In0.1875Ga0.8125Sb/In0.25Ga0.75As on InP(110) was studied in ML-HSE06+SOC (remark: this method failed a lab check), where its band offset CBM(In0.25Ga0.75As) − CBM(In0.1875Ga0.8125Sb) equals -0.59 eV.
A neutral Ga vacancy in Ba2Pt4ZnGa3 (space group P-4m2) (Ga-rich) was studied in ML-DFT (r2SCAN), where its defect formation enthalpy ΔHf equals 1.62 eV.